Surrogate-model predictions

Within estimated r2SCAN meta-GGA, interstitial scandium diffusion in AlN (aluminum nitride) in P6_3mc, #186 (wurtzite, q=+3) is found to have a migration barrier of 1.73 eV. Within ML-estimated r2SCAN meta-GGA, interstitial tin diffusion in ZnSe (zinc(II) selenide) in F-43m, #216 (zinc-blende, q=0) is found to have a migration barrier of 0.81 eV. Interstitial hafnium diffusion in ZnTe (zinc telluride) in F-43m, #216 (zinc-blende, q=+2) was studied in ML-estimated HSE06 hybrid DFT, where its migration barrier equals 1.29 eV. As migration by the interstitial mechanism in SrTiO3 in I4/mcm (tetragonal, charge +3) was studied in surrogate r2SCAN meta-GGA, where its migration barrier equals 1.16 eV.